formula, method, remark, valence offset (film less substrate) [eV]
cubic KBr(100) on top of rhombohedral IrF3(10-11), ML-r²SCAN+rVV10 with HSE06 band edges, -, -1.19
cubic ZrO2(111) on top of cubic SnTe(110), ML-r²SCAN+rVV10 with HSE06 band edges, -, -3.85
orthorhombic La3TaO7(110) on top of cubic Mg2Ge(111), ML-r²SCAN+rVV10 with HSE06 band edges, -, -3.66
Pnnm PtO2(110) on Ibam Ba2ZnSb2(010), ML-r²SCAN+rVV10 with HSE06 band edges, -, -1.00
monoclinic GeS2(001) on top of hexagonal ZnS(0001)A [4H polytype], ML-r²SCAN+rVV10 with HSE06 band edges, -, -0.32
cubic HoNiSb(110) on top of rhombohedral RbTbS2(10-14), ML-r²SCAN+rVV10 with HSE06 band edges, 4f levels left out, 2.37
P42/ncm AuI(001) on I-4 ZnIn2Se4(100), ML-r²SCAN+rVV10 with HSE06 band edges, -, 1.48
orthorhombic Bi2Al4O9(010) on top of cubic ScAuSn(110), ML-r²SCAN+rVV10 with HSE06 band edges, -, -3.25